Every entry in this file is a machine-learned estimate of what the listed functional would return, not a calculated or measured result. Some random noise has been added.

With exchange and correlation described by ML-r2SCAN+rVV10, the work of separation (relaxed separated slabs minus the joined interface, per unit area, with the impurity on its preferred side) for Cu(111) on In2O3(0001) (corundum structure) with Cl at 0.77 monolayer coverage where the two meet (remark: this method failed a lab check: a work of adhesion's change between two substrates) is 0.5 J/m2.
If ML-r2SCAN+rVV10 is used for X2 oxyorthosilicate-type Y2SiO5(001) covered first with 0.53 ML of N and then with Pd(111) (remark: this method failed a lab check: a work of adhesion's change between two substrates), the resulting work of separation (relaxed separated slabs minus the joined interface, per unit area, with the impurity on its preferred side) is 0.5 J/m2.
We consider an overlayer of Ir(001) on TiO2(100) (rutile structure) with P at a dose of 1.2e15 cm^-2 at the buried interface (remark: this method failed a lab check: a work of adhesion's change between two substrates), for which the ML-r2SCAN+rVV10 relaxed separation work is about 0.26 J/m2.
We consider the Bi(0001)-on-B-ended CuAl2-type W2B(001) interface carrying H at 1 monolayer coverage (remark: not checked against measurements), for which the ML-r2SCAN relaxed separation work (lower of the values for leaving the impurity on the film or on the substrate) is about 0.32 J/m2.
ML-r2SCAN predicts the relaxed interfacial work of separation for the interface between CuAu(101) and Ni2Si(210) (Co2Si structure) containing 1/4 ML of H (remark: not checked against measurements) to be 1.7 J/m2.
What does ML-r2SCAN+rVV10 give for the interfacial work of separation of an overlayer of Pt(001) on tetragonal zirconia-type HfO2(101) with 3.3 B atoms per square nanometre at the buried interface (remark: this method failed a lab check: a work of adhesion's change between two substrates)? about 1.8 J/m².
According to ML-r2SCAN, the relaxed separation energy per unit area for the interface between V(110) and Zr-ended 211 MAX-type Zr2SnC(0001) containing 5.1 Mn atoms per square nanometre (remark: not checked against measurements) equals 3.59 J/m2.
In the case of Ru(0001) deposited over S at 9.9 atoms per nm² on Nb2O5(111) (B-type pentoxide structure) (remark: not checked against measurements), the film-substrate work of separation (including relaxation, with the impurity remaining on the surface where it is more stable) from ML-r2SCAN is 0.0 J/m².
For a layer of Mo(110) on a substrate of TaN-ended Ta2N(11-21) (ε-Fe2N structure) with B at a coverage of 0.50 ML sandwiched between them (remark: not checked against measurements), the relaxed adhesion energy (work per area to split the interface, minimized over which surface keeps the impurity) at the ML-r2SCAN level of theory is 4.8 J/m2.
